- Ta₂AlC/ZnO (000-1) interface: ML-r2SCAN with HSE06 band edges (remark: this method failed a lab check) Φ_Bn 0.06 eV
- PtPb4 on Si(110), with segregated Ga: ML-r2SCAN with HSE06 band edges (remark: this method failed a lab check) Φ_Bn 0.69 eV
- IrSn on Si(001): ML-r2SCAN with HSE06 band edges (remark: this method failed a lab check) Φ_Bn 0.65 eV
- Lu₃Si₅/GaN (0001) interface: ML-r2SCAN with HSE06 band edges (remark: this method failed a lab check) Φ_Bn 0.67 eV
- LaTe/GaN (000-1) interface: ML-r2SCAN with HSE06 band edges (remark: this method failed a lab check) Φ_Bn 1.34 eV
- In/β-Ga₂O₃ (001) interface: ML-r2SCAN with HSE06 band edges (remark: this method failed a lab check) Φ_Bn 0.86 eV
- HfMo₂/AlN (10-10) interface: ML-r2SCAN with HSE06 band edges (remark: this method failed a lab check) Φ_Bn 2.60 eV
- Ti₄P₃/AlGaN₂ (10-10) interface: ML-r2SCAN with HSE06 band edges (remark: this method failed a lab check) Φ_Bn 1.60 eV
- ZrNi₃/Si (111) interface: ML-r2SCAN with HSE06 band edges (remark: this method failed a lab check) Φ_Bn 0.45 eV
- LaRh3 on c-BN(001): ML-r2SCAN with HSE06 band edges (remark: this method failed a lab check) Φ_Bn 3.96 eV
- PtSn/Si (110) interface: ML-r2SCAN with HSE06 band edges (remark: this method failed a lab check) Φ_Bn 0.69 eV
- TaRu/Si (001) interface: ML-r2SCAN with HSE06 band edges (remark: this method failed a lab check) Φ_Bn 0.55 eV